Task: estimate the ML-r2SCAN result for a dilute Cu solute in Ta (Im-3m).
Answer: ΔH_sol (elemental solute reference) 0.69 eV

Task: estimate the ML-r2SCAN result for a dilute Si solute in alpha-Cr.
Answer: ΔH_sol (elemental solute reference) -0.51 eV